Machine-learning estimates, not calculations

crystal & symmetry & system & theory & migration barrier [eV] \\
\hline
polar orthorhombic HfO$_2$ & No. 29 & P hopping between interstitial positions, 1+ charge state & estimated r2SCAN meta-GGA & 1.13 \\
zinc-blende InP & No. 216 & Cr hopping between interstitial positions, neutral charge state & estimated r2SCAN meta-GGA & 0.78 \\